Machine-learning estimates, not calculations

orthorhombic Zr2Se(110) on a cubic TbN(100) substrate was studied in ML-predicted r2SCAN+rVV10 (remark: this method failed a lab check: work of separation), where its work of separation (WoS) equals 2.31 J/m2.

Within ML-predicted r2SCAN+rVV10, cubic Ca(100) on a monoclinic ZrS3(001) substrate (remark: this method failed a lab check: work of separation) is found to have a work of separation (WoS) of 2.24 J/m2.